Machine-learning estimates, not calculations

A complex of a missing Hf atom and an O atom at an interstitial site in monoclinic HfO2 (space group P21/c) was studied in ML-predicted HSE06 (remark: shallow levels aren't counted), where its transition level above valence band (-4/-6) equals 3.42 eV.
A complex of a Ca atom occupying a Zr site and In on the Zr site in m-ZrO2 was studied in ML-HSE06, where its binding energy (positive if they attract) (Ca_Zr(0) + In_Zr(-1) → Ca_Zr–In_Zr(-1)) equals 0.57 eV.
A V_As vacancy beside hafnium in place of one gallium atom in zinc-blende GaAs (space group F-43m) was studied in ML-estimated HSE06, where its charge-conserving binding energy for Hf_Ga(+1) + v_As(-1) + e⁻ → Hf_Ga–v_As(-1) equals 1.11 eV.
Within ML-predicted HSE06, the nearest-neighbour pair of a vacancy on the O sublattice and the C-on-O substitution in rock-salt MgO (remark: shallow levels aren't counted) is found to have a thermodynamic charge transition level (0/-1) from the valence band of 4.25 eV.
Within estimated HSE06, the As_Al-W_Al pair in α-Al2O3 (space group R-3c) is found to have a binding energy associated with As_Al(+2) + W_Al(+1) → As_Al–W_Al(+3) of -0.61 eV.
Within surrogate HSE06, one Si atom in place of a host Ga atom immediately neighbouring the Be interstitial in wurtzite GaN is found to have a binding energy (positive if they attract) (between neutral defects) of -0.2 eV.
Mg on Si's site next to S on Si's site in 4H-SiC was studied in estimated HSE06, where its complex binding energy with E_F at the conduction band's bottom equals 0.61 eV.
Within estimated HSE06, the 1NN complex of B on the Be sublattice with In at a site normally held by Be in wurtzite BeO (remark: shallow levels aren't counted) is found to have a depth of the 0/-2 level below the CBM of 2.04 eV.